Output of a DFT surrogate (not first-principles results)

According to ML-r2SCAN+rVV10, non-crystalline Sr24B14Se62 (at.%) (remark: a learned potential made the glass) has a Young's modulus of 24.9 GPa.
At the ML-DFT-r2SCAN level, a-Co48Y35Fe17 (at.%) (remark: a learned potential made the glass; the modulus is about 15% above a fully relaxed glass's) shows a Young's modulus of 70 GPa.
According to ML-r2SCAN+rVV10, amorphous As42S36Se22 (remark: a learned potential made the glass) has a Young's modulus of 14.8 GPa.
At the ML-r2SCAN+rVV10 level, non-crystalline (HfO2)0.684(ZrO2)0.263(Al2O3)0.053 (remark: a learned potential made the glass) shows a Young's modulus of 148 GPa.
At the ML-DFT-r2SCAN level, non-crystalline Ni38Ti15Si13P34 (at.%) (remark: a learned potential made the glass; the modulus is about 15% above a fully relaxed glass's) shows a Young's modulus of 136 GPa.
According to ML-r2SCAN+rVV10, amorphous Al63Si32Ca5 oxide (remark: a learned potential made the glass) has a Young's modulus of 110 GPa.
According to ML-r2SCAN+rVV10, non-crystalline (Al2O3)0.389(HfO2)0.444(TiO2)0.167 (remark: a learned potential made the glass) has a Young's modulus of 151 GPa.
At the ML-r2SCAN+rVV10 level, amorphous Zr56Hf44 oxynitride with 33% N (remark: a learned potential made the glass) shows a Young's modulus of 155 GPa.